Estimated by a model fitted to DFT

ferroelectric orthorhombic hafnium dioxide, defect pair of Ti at the Hf position and Be at the Hf position (Ti_Hf–Be_Hf)
functional: ML-HSE06
association energy (E_F = E_v + E_g/2, energy released on pairing): 0.33 eV

wurtzite aluminium nitride, defect pair of Ta at the Al position and Li at the Al position (Ta_Al–Li_Al)
functional: ML-predicted HSE06
association energy (neutral defects, energy released on pairing): 7.42 eV

beta-trisilicon tetranitride, defect pair of Sc at the Si position and Lu at the Si position (Sc_Si–Lu_Si)
functional: estimated HSE06
remark: shallow levels aren't counted
trap level E_t − E_v (0/-): 0.82 eV

Si₂N₂O (disilicon dinitride oxide) (No. 36), defect pair of Hf at the Si position and Ge at the Si position (Hf_Si–Ge_Si)
functional: estimated HSE06
association energy (E_F = E_v + E_g/2, energy released on pairing): 0.06 eV

HfZrO₄ (hafnium zirconate) (No. 7), defect pair of Na at the Hf position and La at the Hf position (Na_Hf–La_Hf), ordered arrangement of the alloy atoms
functional: surrogate HSE06
remark: shallow levels aren't counted
trap depth E_c − E_t (-/2-): 4.3 eV

α-quartz SiO2 (P3221), Fe on Si's site next to Mg on Si's site
functional: surrogate HSE06
association energy (Fe_Si⁰ + Mg_Si⁻ ⇌ (Fe_Si-Mg_Si)⁻, energy released on pairing): 1.42 eV

zinc-blende aluminium arsenide (No. 216), V_As-mediated Se_As diffusion, 2- charge state
functional: ML-predicted r²SCAN
migration barrier: 2.89 eV

wurtzite zinc(II) oxide (No. 186), diffusion of interstitial S, 2- charge state
functional: surrogate r²SCAN
migration barrier: 1 eV